# Neural-network predictions for materials that may not exist (not calculations)

| compound | space group | case | method | result |
|---|---|---|---|---|
| tetragonal HfNb9Te9 | I4/mmm | - | ML-r²SCAN | F_vib including zero-point energy at 100 K 21 meV/atom |
| tetragonal La2Au3CuAs4 | P-4m2 | - | ML-r²SCAN | single-crystal elastic constant C66 23 GPa |
| Y8GaTe3S3 | R-3m | - | ML-r²SCAN+rVV10 | Fermi-level DOS including spin-orbit effects 0.38 per eV per atom |
| Ba3SrRhO6 | R-3c | - | ML-r²SCAN | me*[001] 6 m₀ |
| monoclinic NaCaSiO3(OH) | P21 | - | ML-r²SCAN | F_vib including zero-point energy at 200 K 94 meV/atom |
| Li2Ti3O7 | P21/m | - | ML-r²SCAN | ρ 3.4 g cm⁻³ |
| orthorhombic Ca(NH3)2Br2 | Pnma | - | ML-r²SCAN+rVV10 | energy separation between the two lowest conduction bands 0.6 eV |
| orthorhombic CaErSi2 | Amm2 | - | ML-r²SCAN+rVV10 | ρ 5.1 g cm⁻³ |
| trigonal HgMo3Se6 | P-3m1 | - | ML-r²SCAN+rVV10 and r²SCAN | highest longitudinal-optic (LO) polar mode frequency 351 cm-1 |
| orthorhombic Zn2Be3Te5 | Cmc21 | H_i center | ML-r²SCAN, against HSE06's band edges | distance of the deepest charge transition level from the closer band edge 0.6 eV |
| GaOCl | Pmmn | - | ML-r²SCAN+U+rVV10 | F_vib including zero-point energy at 50 K 56 meV/atom |
| orthorhombic Ba2PdIrN2 | Pmmm | - | ML-r²SCAN | imaginary dielectric function ε2 (interband only) at 1.5 eV 4.6 |